Estimated by a model fitted to DFT

Calculations on the indium-carbon pair (In_Hf–Cᵢ) in monoclinic hafnium oxide (P2₁/c, monoclinic) with surrogate HSE06 hybrid DFT yield a pair binding energy for Fermi level at the host's own trapped hole's level (energy released on pairing) of 0.75 eV.